ML estimates for possibly hypothetical materials (not first-principles results):

When the (10-10) surface plane of Al3 C2 N1 [P-6m2, No. 187] (from the bulk band edges) is calculated with ML-r²SCAN, the IP is 4.03 eV.
When the (112) surface plane of β-lithium aluminium hydride (from the bulk band edges) is calculated with ML-HSE06, the IP is 7.52 eV.
When the (210) surface plane of SrTe (strontium telluride) [Fm-3m, No. 225] (from the bulk band edges) is calculated with ML-r2SCAN+rVV10, the IP is 4.72 eV.
We ran ML-HSE06 on the (0001) surface plane of Cr2O3 (chromium(III) oxide) [P31m, No. 157] (from the bulk band edges) and found that its IP is 6.38 eV.
When the (102) surface of CuInS2 [I-42d] (from the bulk band edges) is calculated with ML-r²SCAN, the IP is 5.15 eV.
When the (100) surface of V4GeSe4S4 [F-43m] (from the bulk band edges) is calculated with ML-HSE06, the IP is 5.84 eV.
We ran ML-r²SCAN on the (100) surface of Ba2SiAs4 [I-42d] (from the bulk band edges) and found that its IP is 3.89 eV.
We ran ML-HSE06 on the (100) surface plane of Ag1 As1 K2 [Cmcm, No. 63] (from the bulk band edges) and found that its IP is 2.26 eV.
We ran ML-HSE06 on the (112) surface plane of C12H10Ho2O16 [P-1, No. 2] (from the bulk band edges) (remark: 4f levels left out) and found that its IP is 7.59 eV.
We ran ML-HSE06 on the (103) surface of Ga2AsP [P-4m2] (from the bulk band edges) and found that its IP is 5.45 eV.
When the (001) surface plane of Mg2 Mn1 O4 [I41/acd, No. 142] (from the bulk band edges) is calculated with ML-r2SCAN+U, the IP is 6.27 eV.
We ran ML-r²SCAN on the (112) surface plane of Al1 In1 O5 Sr2 [I4/mmm, No. 139] (from the bulk band edges) and found that its IP is 4.37 eV.
When the (10-11) surface plane of Ga6 Ge5 [R-3c, No. 167] (from the bulk band edges) is calculated with ML-HSE06, the IP is 4.72 eV.
We ran ML-r²SCAN on the (011) surface plane of Mg1 Mo1 O6 Pt1 [Pna21, No. 33] (from the bulk band edges) and found that its IP is 7.11 eV.
When the (11-21) surface plane of N8 Se3 Te1 [P6422, No. 181] (from the bulk band edges) is calculated with ML-HSE06, the IP is 6.01 eV.
When the (001) surface plane of Cs1 Te2 Y1 [P-421m, No. 113] (from the bulk band edges) is calculated with ML-r2SCAN+rVV10, the IP is 2.17 eV.
We ran ML-HSE06 on the (100) surface plane of O1 Rb1 Tl1 [C2/m, No. 12] (from the bulk band edges) and found that its IP is 3.99 eV.
When the (110) surface plane of Ag1 Cd2 Ga1 S4 [P-1, No. 2] (from the bulk band edges) is calculated with ML-HSE06, the IP is 6.50 eV.
We ran ML-HSE06 on the (0001) surface plane of KScMo2O8 (potassium scandium molybdate) [P-3m1, No. 164] (from the bulk band edges) and found that its IP is 7.71 eV.
When the (0001) surface plane of Bi2 Co1 Se4 [R-3m, No. 166] (from the bulk band edges) is calculated with ML-HSE06, the IP is 5.74 eV.
When the (001) surface plane of At4 Cu1 Li3 [I-42m, No. 121] (from the bulk band edges) is calculated with ML-HSE06, the IP is 6.35 eV.
When the (010) surface plane of F5 Fe1 Rh1 [Immm, No. 71] (from the bulk band edges) is calculated with ML-r2SCAN+U, the IP is 6.60 eV.
We ran ML-HSE06 on the (110) surface plane of As2 C3 La4 S6 [Iba2, No. 45] (from the bulk band edges) and found that its IP is 5.46 eV.
We ran ML-HSE06 on the (10-1) surface of AlPSe2S2 [C2] (from the bulk band edges) and found that its IP is 6.90 eV.
When the (101) surface of Mg4BeZnP4 [Pm] (from the bulk band edges) is calculated with ML-r²SCAN, the IP is 4.22 eV.
When the (100) surface plane of Dy5 Ga3 O12 [Ia-3d, No. 230] (from the bulk band edges) is calculated with ML-r²SCAN (remark: 4f levels left out), the IP is 6.31 eV.
We ran ML-r2SCAN+rVV10 on the (100) surface of Rb2YAcS4 [P2/m] (from the bulk band edges) and found that its IP is 4.23 eV.
We ran ML-HSE06 on the (10-10) surface of Cu6GeWS8 [P63mc] (from the bulk band edges) and found that its IP is 5.49 eV.
We ran ML-r²SCAN on the (010) surface plane of F16 K1 Rb3 Sc4 [P-1, No. 2] (from the bulk band edges) and found that its IP is 7.80 eV.
When the (100) surface plane of Bi2 O5 Ti1 [Cmc21, No. 36] (from the bulk band edges) is calculated with ML-r²SCAN, the IP is 7.36 eV.
When the (100) surface plane of Rb3PO4 (rubidium phosphate) [Pnma, No. 62] (from the bulk band edges) is calculated with ML-HSE06, the IP is 5.61 eV.
When the (001) surface plane of Be2 S4 Se1 Zn3 [I-4m2, No. 119] (from the bulk band edges) is calculated with ML-r²SCAN, the IP is 5.72 eV.